Al2O7Si2 (#2), Cl dopant on an O site | an ML model of the study of a defect (r2SCAN, against HSE06's band edges) (remark: further charges may be stable) | E_form (mid-gap Fermi level, growth conditions favoring the defect): 1.98 eV
Bi3FGe5O14 (#4), O vacancy | an ML model of the study of a defect (r2SCAN, against HSE06's band edges) (remark: further charges may be stable) | E_form (mid-gap Fermi level, growth conditions favoring the defect): 0.83 eV
β-BLi3N2, Pd dopant on a Li site, in the growth that favours it most | ML-r2SCAN with HSE06 band edges (remark: further charges may be stable) | ΔHf (EF = E_VBM + Eg/2): 2.89 eV
NaAgSnTe2 (P4/nmm), interstitial H | an ML model of the study of a defect (r2SCAN+rVV10, against HSE06's band edges) (remark: further charges may be stable) | E_form (mid-gap Fermi level, growth conditions favoring the defect): 1.66 eV
Ca2O20Si8Th (#97), Mn dopant on a Th site, in the growth that favours it most | ML-r2SCAN with HSE06 band edges (remark: further charges may be stable) | ΔHf (EF = E_VBM + Eg/2): 1.68 eV
BCaKO3 (#15), O vacancy, in the growth that favours it most | ML-r2SCAN with HSE06 band edges (remark: further charges may be stable) | ΔHf (EF = E_VBM + Eg/2): 1.09 eV
NbS3 (#14), O dopant on a S site, in the growth that favours it most | ML-r2SCAN+rVV10 with HSE06 band edges (remark: further charges may be stable) | ΔHf (EF = E_VBM + Eg/2): 1.28 eV
Ge7P10Sr (#1), Sr vacancy, in the growth that favours it most | ML-r2SCAN with HSE06 band edges (remark: further charges may be stable) | ΔHf (EF = E_VBM + Eg/2): 1.64 eV
Bi2Te3 (#70), Mg dopant on a Bi site, in the growth that favours it most | ML-r2SCAN+rVV10 with HSE06 band edges (remark: further charges may be stable) | ΔHf (EF = E_VBM + Eg/2): 0.42 eV
CaF6Sn (#225), Sb dopant on a Sn site, in the growth that favours it most | ML-r2SCAN with HSE06 band edges (remark: further charges may be stable) | ΔHf (EF = E_VBM + Eg/2): -0.51 eV
KLiNaPS4 (#82), Er dopant on a Li site, in the growth that favours it most | ML-r2SCAN+rVV10 with HSE06 band edges (remark: further charges may be stable) | ΔHf (EF = E_VBM + Eg/2): 2.73 eV
BeCd3Se4 (#215), N dopant on a Se site | an ML model of the study of a defect (r2SCAN+rVV10, against HSE06's band edges) (remark: further charges may be stable) | E_form (mid-gap Fermi level, growth conditions favoring the defect): 3.04 eV